{"compound": "LiMg2InSe4", "space_group": "No. 121", "method": "ML-DFT (r2SCAN)", "electronic permittivity by r2SCAN": 4.75}
{"compound": "BaMg(SeO4)2", "space_group": "R-3", "method": "ML-hybrid DFT (HSE06)", "electronic permittivity": 2.81}
{"compound": "Au2CdSiSeS3", "space_group": "No. 1", "method": "ML-DFT (r2SCAN)", "electronic permittivity by r2SCAN": 6.30}
{"compound": "NaSbSeS", "space_group": "No. 12", "method": "ML-DFT (r2SCAN)", "electronic permittivity by r2SCAN": 9.0}
{"compound": "CaNiP2O7", "space_group": "No. 2", "method": "ML-hybrid DFT (HSE06)", "electronic permittivity": 2.85}
{"compound": "NaLaSe4", "space_group": "P4/nbm", "method": "ML-DFT (r2SCAN)", "electronic permittivity by r2SCAN": 6.98}
{"compound": "Ag2CaSiO4", "space_group": "No. 140", "method": "ML-DFT (r2SCAN)", "electronic permittivity": 4.23}
{"compound": "GeNiFeF7", "space_group": "No. 9", "method": "ML-hybrid DFT (HSE06)", "electronic permittivity": 2.51}
{"compound": "LuZrO3F", "space_group": "No. 6", "method": "ML-r²SCAN and HSE06", "electronic permittivity": 3.77}
{"compound": "Ti3Ni2PtC3F29", "space_group": "No. 9", "method": "ML-hybrid DFT (HSE06)", "electronic permittivity": 2.26}
{"compound": "Mg3Mn8Tl3Zn2F29", "space_group": "P3m1", "method": "ML-r²SCAN+U and HSE06", "electronic permittivity": 2.44}
{"compound": "Sr2LaBiO6", "space_group": "P21/c", "method": "ML-DFT (r2SCAN)", "electronic permittivity": 4.25}
{"compound": "Cs4AsS5", "space_group": "No. 12", "method": "ML-DFT (r2SCAN)", "electronic permittivity by r2SCAN": 3.40}
{"compound": "BaPb2O2S", "space_group": "No. 11", "method": "ML-hybrid DFT (HSE06)", "electronic permittivity": 5.31}
{"compound": "Mg6FeO8", "space_group": "Fm-3m", "method": "ML-r²SCAN+U and HSE06", "electronic permittivity": 3.41}
{"compound": "HfSeS", "space_group": "P21/m", "method": "ML-r²SCAN and r²SCAN+rVV10", "electronic permittivity": 8.4}
{"compound": "cesium hexachloroselenate(IV)", "space_group": "No. 225", "method": "ML-DFT (r2SCAN)", "electronic permittivity by r2SCAN": 3.47}
{"compound": "KNaIn2Te4", "space_group": "No. 2", "method": "ML-hybrid DFT (HSE06)", "electronic permittivity": 6.25}
{"compound": "LuAl7Te16O44", "space_group": "P1", "method": "ML-DFT (r2SCAN)", "electronic permittivity by r2SCAN": 4.15}
{"compound": "La2BeAl2O7", "space_group": "I222", "method": "ML-DFT (r2SCAN)", "electronic permittivity": 3.62}
{"compound": "BaSrCa2Te4", "space_group": "P2/m", "method": "ML-hybrid DFT (HSE06)", "electronic permittivity": 5.54}
{"compound": "TaNb2B3O12", "space_group": "I41/amd", "method": "ML-DFT (r2SCAN)", "electronic permittivity by r2SCAN": 5.12}
{"compound": "BaYAgO3", "space_group": "Cmcm", "method": "ML-DFT (r2SCAN)", "electronic permittivity": 4.40}
{"compound": "Tm2S3", "space_group": "P21/m", "method": "ML-DFT (r2SCAN)", "electronic permittivity by r2SCAN": 6.20}
{"compound": "MnSb2SiO6", "space_group": "No. 2", "method": "ML-r²SCAN+U and HSE06", "electronic permittivity": 3.68}
{"compound": "Ag2CdTiO4", "space_group": "No. 82", "method": "ML-hybrid DFT (HSE06)", "electronic permittivity": 4.25}
{"compound": "Cs6ZnAs2Se", "space_group": "R-3m", "method": "ML-HSE06, on the structure from r²SCAN+rVV10", "electronic permittivity in HSE06": 4.46}
{"compound": "FrTl2F7", "space_group": "No. 65", "method": "ML-hybrid DFT (HSE06)", "electronic permittivity": 2.61}
{"compound": "magnesium silicon diphosphide", "space_group": "No. 122", "method": "ML-DFT (r2SCAN)", "electronic permittivity": 7.73}
{"compound": "SrBi2Te4", "space_group": "No. 166", "method": "ML-DFT (r2SCAN)", "electronic permittivity by r2SCAN": 13.8}
{"compound": "TiGe2O6", "space_group": "C2", "method": "ML-hybrid DFT (HSE06)", "electronic permittivity": 2.79}
{"compound": "K4Ti2(PO4)F9", "space_group": "No. 14", "method": "ML-DFT (r2SCAN)", "electronic permittivity": 2.32}